Estimates, from a fitted model

# ML-estimated electrical resistivity [μΩ·cm]; ML-estimated formation enthalpy [eV/atom]
Zr2V2.2Ti0.8Al is 81, -0.21
Ti3Si2 is 64, -0.8
PrAg0.6Au0.4As2 is 69, -0.9
Li2SrGe is 136, -0.46
SbTe4 is 92, -0.03
C12Co9Si4Y10 is 80, -0.54
Ta0.05V0.95C0.87 is 73, -0.58
Hf2NSi is 32.0, -1.3
CeCrPO is 1209, -2.1
C4Lu4Ni13 is 73, -0.40
ZrTe4 is 83, -0.65
AlGe2Ho2 (P4/mbm, tetragonal) is 64, -0.79
Ce3Ga0.6In0.4C0.934N0.025 is 187, -0.52
LiSnFe is 194, -0.17
MnO2Pt (R-3m, rhombohedral) is 10.1, -1.4
Eu5In4Bi5 is 176, -0.77
GeSnTe is 79, -0.12
PrAl0.32Si1.68 is 62, -0.71
Nd3Ga11 is 38.3, -0.55
LiYSi0.99Ge0.01 is 111, -0.66
AsNbPt is 387, -0.62
Cd2SeSn3 is 64, -0.19
LaCo0.66Ru1.34P2 is 119, -1.0
InPt2Sn2 is 26.2, -0.55